Predictions of a model fitted to DFT (not calculations).

We ran ML-r2SCAN meta-GGA on amorphous Sc20Se39S41 (remark: a learned potential made the glass) and found that its static dielectric constant is 12. We ran ML-r2SCAN meta-GGA on amorphous IGTO (In:Ga:Sn = 54:33:13) (remark: a learned potential made the glass) and found that its static dielectric constant is 15. We ran ML-r2SCAN meta-GGA on amorphous B-Si-Ca-Al-O (cation ratio B:Si:Ca:Al = 48:31:13:8) (remark: a learned potential made the glass) and found that its static dielectric constant is 5.1. When amorphous Hf-Y-O (cation ratio Hf:Y = 83:17) is calculated with ML-r2SCAN meta-GGA (remark: a learned potential made the glass), the static dielectric constant is 19. We ran ML-r2SCAN meta-GGA on amorphous Hf₂₄.₈Y₁₅.₂O₃₄.₈N₂₅.₂ (remark: a learned potential made the glass) and found that its static dielectric constant is 22. When amorphous Te-La-O (cation ratio Te:La = 81:19) is calculated with ML-r2SCAN meta-GGA (remark: a learned potential made the glass), the static dielectric constant is 20. We ran ML-r2SCAN meta-GGA on amorphous Ta-Se-Ga (35 at.% Se and 20 at.% Ga, balance Ta) (remark: a learned potential made the glass) and found that its static dielectric constant is 18. We ran ML-r2SCAN meta-GGA on amorphous S-Te-Ge-Se (28 at.% Te, 24 at.% Ge and 8 at.% Se, balance S) (remark: a learned potential made the glass) and found that its static dielectric constant is 10. We ran ML-r2SCAN meta-GGA on amorphous ITZO (In:Zn:Sn = 57:34:9) (remark: a learned potential made the glass) and found that its static dielectric constant is 15. We ran ML-r2SCAN meta-GGA on amorphous Si88Al12 oxynitride with 39% N (remark: a learned potential made the glass) and found that its static dielectric constant is 6.1. When amorphous Hf-Ta-O (cation ratio Hf:Ta = 63:37) is calculated with ML-r2SCAN meta-GGA (remark: a learned potential made the glass), the static dielectric constant is 19. When amorphous In-Al-Sn-Zn-O (cation ratio In:Al:Sn:Zn = 39:32:24:5) is calculated with ML-r2SCAN meta-GGA (remark: a learned potential made the glass), the static dielectric constant is 13. We ran ML-r2SCAN meta-GGA on amorphous In-Zn-Al-O (cation ratio In:Zn:Al = 69:22:9) (remark: a learned potential made the glass) and found that its static dielectric constant is 15. When amorphous Zr₂₆.₇Al₉.₄O₅₆.₉N₇ is calculated with ML-r2SCAN meta-GGA (remark: a learned potential made the glass), the static dielectric constant is 21. We ran ML-r2SCAN meta-GGA on amorphous Hf40Se43Sb17 (remark: a learned potential made the glass) and found that its static dielectric constant is 21. When amorphous Si₀.₆₄₇N₀.₃₅₃:H (15 at.% H, ρ = 2.178 g/cm³) is calculated with ML-r2SCAN meta-GGA (remark: a learned potential made the glass), the static dielectric constant is 10. When amorphous (Hf₀.₆₇Ti₀.₃₃)O₂ is calculated with ML-r2SCAN meta-GGA (remark: a learned potential made the glass), the static dielectric constant is 22. When amorphous Si67Zr17Al12Ti4 oxide is calculated with ML-r2SCAN meta-GGA (remark: a learned potential made the glass), the static dielectric constant is 6.0. When amorphous Se-S-Ge-Sb (28 at.% S, 23 at.% Ge and 11 at.% Sb, balance Se) is calculated with ML-r2SCAN meta-GGA (remark: a learned potential made the glass), the static dielectric constant is 10. We ran ML-r2SCAN meta-GGA on amorphous Hf₃₁.₄Al₉.₄O₂₃.₇N₃₅.₅ (remark: a learned potential made the glass) and found that its static dielectric constant is 22. We ran ML-r2SCAN meta-GGA on amorphous Zr-H (44 at.% H, balance Zr, ρ = 2.053 g/cm³) (remark: a learned potential made the glass) and found that its static dielectric constant is 16. When amorphous Si₁₂.₁Al₉.₇B₈.₉Zr₈.₂O₄₆.₄N₁₄.₇ is calculated with ML-r2SCAN meta-GGA (remark: a learned potential made the glass), the static dielectric constant is 9. When amorphous (Al₀.₇₃La₀.₂₇)₂O₃ is calculated with ML-r2SCAN meta-GGA (remark: a learned potential made the glass), the static dielectric constant is 13. We ran ML-r2SCAN meta-GGA on amorphous Sc59Ta41 oxide (remark: a learned potential made the glass) and found that its static dielectric constant is 21. When amorphous Nb-Al-O (cation ratio Nb:Al = 88:12) is calculated with ML-r2SCAN meta-GGA (remark: a learned potential made the glass), the static dielectric constant is 21. We ran ML-r2SCAN meta-GGA on amorphous Se-Bi-As (30 at.% Bi and 17 at.% As, balance Se) (remark: a learned potential made the glass) and found that its static dielectric constant is 23. When amorphous Si₂₇.₄Y₁₁.₂O₄₁.₂N₂₀.₃ is calculated with ML-r2SCAN meta-GGA (remark: a learned potential made the glass), the static dielectric constant is 10. We ran ML-r2SCAN meta-GGA on amorphous Sr85La15 oxide (remark: a learned potential made the glass) and found that its static dielectric constant is 15. When amorphous Sn67S25W8 oxide is calculated with ML-r2SCAN meta-GGA (remark: a learned potential made the glass), the static dielectric constant is 11. When amorphous Zr-Sr-Hf-O (cation ratio Zr:Sr:Hf = 59:27:14) is calculated with ML-r2SCAN meta-GGA (remark: a learned potential made the glass), the static dielectric constant is 19. When amorphous As-S-In (43 at.% S and 14 at.% In, balance As) is calculated with ML-r2SCAN meta-GGA (remark: a learned potential made the glass), the static dielectric constant is 15. We ran ML-r2SCAN meta-GGA on amorphous Sn-Nb-Zn-O (cation ratio Sn:Nb:Zn = 39:37:24) (remark: a learned potential made the glass) and found that its static dielectric constant is 17.